Estimates, from a fitted model

Columns: ML-estimated thermal conductivity [W m⁻¹ K⁻¹]; ML-estimated mean atomic volume [Å³]; ML-estimated formation enthalpy [eV per atom]
chalcopyrite CdSiSb₂: 4.58, 29.2, -0.03
In0.7Ga0.3P: 15.7, 23.8, -0.40
BaW₂Se₂O₁₁: 1.56, 14.98, -1.9
monoclinic RbInSiSe₄ (No. 14): 0.74, 30.5, -0.9
potassium zinc arsenide (KZn₃As₃): 2.31, 22.5, -0.38
Rb₃AsO₄: 1.26, 19.77, -2.0
orthorhombic Rb₂Zn₃H₂S₃O₁₂F₄ (No. 36): 1.10, 13.20, -1.9
hafnium zirconium copper sulfide (Hf₀.₀₁Zr₁.₈₅CuS₄): 2.17, 20.4, -1.5
BaSc₂Li₂Fe₂Te₈: 0.80, 27.1, -1.0
Ag₃TiS₂.₈Se₁.₂: 0.485, 23.7, -0.57
NaSmTe₃Se₁₁: 0.54, 28.3, -0.45
CdIn₂Se₃Cl: 0.85, 26.7, -0.77
copper chromium tin sulfide (CuCr₀.₉Sn₁.₁S₄): 1.26, 18.99, -0.64
GdSi2: 24.0, 18.61, -0.61
barium dysprosium aluminum sulfide (Ba₄DyAl₃S₁₀): 0.69, 25.9, -2.0
Tl₀.₂Cu₄.₈Ba₂Ca₃O₁₁: 2.45, 13.27, -1.9
Ca₂CdZnP₄Sn: 1.69, 22.2, -0.70
zinc magnesium selenide (Zn₀.₉Mg₀.₁Se): 5.3, 23.0, -0.9
CrSeBr: 3.70, 23.5, -0.9
NbSe₄Tl₃: 0.347, 30.1, -0.58
Mn₀.₉Co₀.₁CO₃: 4.06, 10.36, -1.8
zirconium titanium cobalt antimonide (Zr₀.₈Ti₀.₂CoSb): 11.6, 18.27, -0.76
HoB₁₁.₄Ge₀.₆: 34.1, 8.69, -0.28
cubic hafnium cobalt oxide (Hf₃Co₃O₄) (No. 220): 5.3, 11.75, -2.1
Ge₀.₅₉Sn₀.₄₁: 8.1, 27.1, 0.02
ordered InAs₀.₂₅P₀.₇₅: 17.5, 25.9, -0.35
calcium lithium fluoride (CaLiF₃): 3.76, 11.06, -3.8
KErGeO4: 2.98, 15.20, -2.8
La₂Cr₂GeSe₇: 0.90, 23.5, -1.3
chromium arsenide (CrAs₂): 6.4, 16.08, -0.22
Nd₃In₃SiO₁₁: 1.96, 13.44, -2.9
orthorhombic BeGa₁.₉₄Se₀.₀₆O₄ (No. 62): 9.0, 9.59, -2.5